Properties predicted by machine learning for possibly hypothetical materials:

Sn on Ge's site in BaAl2Ge2O8 [C2/c] was studied in ML-r2SCAN with HSE06 band edges (remark: further charges may be stable), where its transition level below conduction band (0/-1) equals 0.6 eV.
Co1 Cu1 Ga1 Zn1 [F4̄3m] was studied in ML-r2SCAN, where its elastic constant (C11) equals 179 GPa.
La6MgGe2Te14 [I-4m2] was studied in ML-r2SCAN+rVV10 shifted to the HSE06 gap, where its refractive index at 589 nm (across c) equals 4.0.
Cd5 Cs3 F27 Sn4 [P1] was studied in ML-r2SCAN + SOC, where its r2SCAN gap with the coupling equals 3.2 eV.